# Properties predicted by machine learning for known or invented materials

NiMgO2 (Cmme), at 300 K by ML-r2SCAN -> median group speed of heat-conducting phonon modes 4.7 km s⁻¹
SrBi3Fe3TiS12 (R3), T/K = 300 by ML-r2SCAN+U -> median group speed of heat-conducting phonon modes 1.8 km s⁻¹
TiRbF5 (C2/c), at 300 K by ML-r2SCAN -> median group speed of heat-conducting phonon modes 2.0 km s⁻¹
Ba2LaNbO6 (I4/m), at 300 K by ML-r2SCAN -> median group speed of heat-conducting phonon modes 2.0 km s⁻¹
Ga4SbP3 (P-43m), T/K = 300 by ML-r2SCAN+rVV10 -> median group speed of heat-conducting phonon modes 2.8 km s⁻¹
Pr2Be2SiO7 (P-421m), at 300 K by ML-r2SCAN -> median group speed of heat-conducting phonon modes 3.7 km s⁻¹
Li2PuPbCl9 (P21), T/K = 300 by ML-r2SCAN+rVV10 -> median group speed of heat-conducting phonon modes 1.4 km s⁻¹
Be3SbP5 (P3112), T/K = 300 by ML-r2SCAN -> median group speed of heat-conducting phonon modes 3.5 km s⁻¹